GaN/amorphous NdScO3 interface / ML-r²SCAN with hybrid band edges (remark: a learned potential made the glass; this method failed a lab check; 4f levels left out) / electron injection barrier 1.57 eV
4H-SiC/amorphous Al0.7Sc0.3O1.29N0.14 interface / ML-r²SCAN with hybrid band edges (remark: a learned potential made the glass; this method failed a lab check) / electron injection barrier 0.99 eV
GaN/amorphous Er0.7Al0.3O0.91N0.39 interface / ML-r²SCAN with hybrid band edges (remark: a learned potential made the glass; this method failed a lab check; 4f levels left out) / electron injection barrier 1.18 eV
Si/amorphous Tm0.5Zn0.5O0.91N0.23 interface / ML-r²SCAN with hybrid band edges (remark: a learned potential made the glass; this method failed a lab check; 4f levels left out) / electron injection barrier 0.43 eV
amorphous B0.8Al0.2O1.5 on SiGe / ML-r²SCAN with hybrid band edges (remark: a learned potential made the glass; this method failed a lab check) / electron injection barrier 3.84 eV
4H-SiC/amorphous In0.7Si0.3O1.65 interface / ML-r²SCAN with hybrid band edges (remark: a learned potential made the glass; this method failed a lab check) / electron injection barrier -1.48 eV
GaN/amorphous Zr0.6Lu0.4O1.8 interface / ML-r²SCAN with hybrid band edges (remark: a learned potential made the glass; this method failed a lab check) / electron injection barrier 1.48 eV
amorphous Be0.5Zr0.5O0.91N0.39 on Si / ML-r²SCAN with hybrid band edges (remark: a learned potential made the glass; this method failed a lab check) / electron injection barrier 1.00 eV